orthorhombic Sr₃AlO₃NH₂ (space group Pnma)
functional: ML-r2SCAN+rVV10
estimated band gap: 4.10 eV

tetragonal InSn₂Br₅ (space group I4/mcm), (102) surface plane
functional: ML-r2SCAN+rVV10
surface energy: 0.22 J/m²

monoclinic NaNbTe₆ (space group Pm), (101) surface plane
functional: ML-r2SCAN+D4
surface energy: 0.21 J/m²

SrBe2P2 (space group P-3m1)
functional: ML-r²SCAN
hole mass: 0.38 m_e